{"compound": "Cs2AgVS4", "space_group": "#70", "method": "ML-r²SCAN+rVV10", "m_e* [m0]": 5}
{"compound": "Y2MoTe3O12", "space_group": "#62", "method": "ML-r²SCAN+rVV10", "m_e* [m0]": 3}
{"compound": "Fr2NaSbBr6", "space_group": "#225", "method": "ML-r²SCAN+rVV10", "m_e* [m0]": 0.5}
{"compound": "C28H26Cl6B4Pt", "space_group": "P-1", "method": "ML-r²SCAN+rVV10", "m_e* [m0]": 5}
{"compound": "C14H16N2O", "space_group": "#2", "method": "ML-r²SCAN+rVV10", "m_e* [m0]": 6}
{"compound": "Rb2NaLiMo2Se8", "space_group": "Cm", "method": "ML-r²SCAN+rVV10", "m_e* [m0]": 1.4}
{"compound": "SrThO3", "space_group": "C2", "method": "ML-r2SCAN", "m_e* [m0]": 0.6}
{"compound": "Ba3TiTa4O15", "space_group": "#167", "method": "ML-r2SCAN", "m_e* [m0]": 2.1}
{"compound": "Cs2FrMoF6", "space_group": "Fm-3m", "method": "ML-r²SCAN+U", "m_e* [m0]": 0.5}
{"compound": "Cs2LiCr(CN)6", "space_group": "#14", "method": "ML-r2SCAN", "m_e* [m0]": 7}
{"compound": "BiCu3O2(TiO3)2F", "space_group": "Pmmn", "method": "ML-r²SCAN+rVV10", "m_e* [m0]": 2.5}
{"compound": "KMgICl2", "space_group": "Pmm2", "method": "ML-r²SCAN+rVV10", "m_e* [m0]": 0.4}
{"compound": "Tl2UGeSe4", "space_group": "#10", "method": "ML-r²SCAN+rVV10", "m_e* [m0]": 4}
{"compound": "Mg6WO8", "space_group": "Fm-3m", "method": "ML-r²SCAN+U", "m_e* [m0]": 3}
{"compound": "Ag3Zn2TaO6", "space_group": "#12", "method": "ML-r2SCAN", "m_e* [m0]": 0.5}
{"compound": "Sr3Ca6Si2Ge4O21", "space_group": "P4/mmm", "method": "ML-r2SCAN", "m_e* [m0]": 0.4}
{"compound": "Zn2MnRu2O8", "space_group": "C2/m", "method": "ML-r2SCAN", "m_e* [m0]": 3}
{"compound": "C15H9FTcN2O3Mn", "space_group": "P-1", "method": "ML-r²SCAN+rVV10", "m_e* [m0]": 12}
{"compound": "K2Sc2As2O", "space_group": "#139", "method": "ML-r2SCAN", "m_e* [m0]": 0.3}
{"compound": "Li2B4O7", "space_group": "#87", "method": "ML-r2SCAN", "m_e* [m0]": 0.7}
{"compound": "Sn4Ge(PO4)6", "space_group": "R3", "method": "ML-r²SCAN+U", "m_e* [m0]": 0.6}
{"compound": "InNbBr6", "space_group": "P312", "method": "ML-r²SCAN+rVV10", "m_e* [m0]": 1.9}
{"compound": "Ag6MgMo10O33", "space_group": "#1", "method": "ML-r²SCAN+U", "m_e* [m0]": 8}
{"compound": "CsNb4Br11", "space_group": "#51", "method": "ML-r2SCAN", "m_e* [m0]": 3}
{"compound": "TlPbInCl6", "space_group": "#149", "method": "ML-r²SCAN+rVV10", "m_e* [m0]": 1.1}
{"compound": "Cs2InF5", "space_group": "#12", "method": "ML-r2SCAN", "m_e* [m0]": 0.6}
{"compound": "Rb3Tl3MnBr8", "space_group": "#166", "method": "ML-r²SCAN+rVV10", "m_e* [m0]": 0.6}
{"compound": "Fr2KGa3F12", "space_group": "C2/c", "method": "ML-r2SCAN", "m_e* [m0]": 0.5}
{"compound": "CaCo(SeO4)2", "space_group": "#148", "method": "ML-r²SCAN+U", "m_e* [m0]": 0.5}
{"compound": "CsCuTiSeS2", "space_group": "Pnma", "method": "ML-r²SCAN+rVV10", "m_e* [m0]": 1.5}
{"compound": "K2LiAsBr6", "space_group": "R-3", "method": "ML-r²SCAN+rVV10", "m_e* [m0]": 0.8}
{"compound": "Na3LiV2As6O24", "space_group": "#119", "method": "ML-r2SCAN", "m_e* [m0]": 11}